Machine-learning estimates, not calculations

Crystal; System; Functional; Migration barrier [eV]
α-quartz GeO2; migration of the H interstitial, -1 charge state; ML-predicted r²SCAN; 0.77
corundum Al2O3; vacancy-assisted diffusion of substitutional C on O sites, +2 charge state; estimated HSE; 2.4
3C-SiC; vacancy-assisted diffusion of substitutional Lu on Si sites, -2 charge state; surrogate r²SCAN; 4.05